Estimates from a network trained on simulations (not first-principles results)

AsCs<sub>2</sub>O<sub>6</sub>SbSr<sub>2</sub> [No. 4] | ML-r2SCAN | average linear thermal expansion coefficient at 300 K: 16.3 ×10⁻⁶ K⁻¹
graphite–single-layer SnSe<sub>2</sub> interface | ML-r2SCAN+rVV10 with HSE06 band edges (remark: this method failed a lab check) | Schottky barrier height for electrons: 0.19 eV
Cd<sub>4</sub>Cl<sub>2</sub>CoO<sub>13</sub>Rb<sub>2</sub> [No. 218] | ML-r2SCAN+rVV10 | estimated band gap: 0.98 eV
TiN (100)–single-layer ZrS<sub>2</sub> interface | ML-r2SCAN+rVV10 with HSE06 band edges (remark: this method failed a lab check) | Schottky barrier height for electrons: 0.28 eV
In (101) on quartz-structured GeO<sub>2</sub> (0001) | ML-r2SCAN+rVV10 with HSE06 band edges | Schottky barrier height for electrons: 0.19 eV
a-Ga<sub>15</sub>Si<sub>13</sub>Se<sub>72</sub> (at.%) | ML-r2SCAN+rVV10 (remark: a learned potential made the glass) | formation energy E<sub>f</sub>: -0.35 eV atom⁻¹
La<sub>4</sub>SSb<sub>3</sub> [No. 166] | ML-r2SCAN+rVV10 | elastic shear modulus: 35.4 GPa
NiAl (110)–single-layer α-In<sub>2</sub>Se<sub>3</sub> (octahedral In down) interface | ML-r2SCAN+rVV10 | ideal work of separation (unrelaxed): 2.31 J/m^2
MnSn<sub>2</sub>Zr [No. 55], neutral Zr monovacancy, Zr-rich growth conditions | ML-r2SCAN | E<sub>f</sub>: 2.01 eV
CsF<sub>8</sub>Re [No. 129] | ML-r2SCANh | static dielectric constant κ: 5.33
junction between SrHf<sub>x</sub>Ti<sub>1−x</sub>O<sub>3</sub> (x = 0.5) and PbHfO<sub>3</sub> (substrate: PbSn<sub>0.5</sub>Ti<sub>0.5</sub>O<sub>3</sub>(001)) | an ML model of a dielectric-dependent hybrid + SOC (remark: this method failed a lab check) | E<sub>v</sub>(SrHf<sub>0.5</sub>Ti<sub>0.5</sub>O<sub>3</sub>) - E<sub>v</sub>(PbHfO<sub>3</sub>): -1.02 eV
Pt (110)–single-layer SnS<sub>2</sub> interface | ML-r2SCAN+rVV10 | ideal work of separation (unrelaxed): 2.15 J/m^2
Ge<sub>3</sub>NiOs<sub>3</sub>Pt [No. 12], Ge–Os antisite pair, charge: 0 | ML-r2SCAN | swap energy ΔE<sub>swap</sub> for two nearby atoms: 1.48 eV
CaMo<sub>6</sub>Te<sub>8</sub> [No. 148], Te–Ca antisite pair, charge: 0 | ML-r2SCAN+rVV10 | swap energy ΔE<sub>swap</sub> for two nearby atoms: 3.06 eV
Ni3Ge on BAs(001) | ML-r2SCAN with HSE06 band edges (remark: this method failed a lab check) | Schottky barrier height for electrons: 1.41 eV
amorphous Ti43In32S20Te5 | ML-r2SCAN with HSE06's shift (remark: a learned potential made the glass; this method failed a lab check) | estimated optical gap E<sub>opt</sub> from Tauc extrapolation: 2.05 eV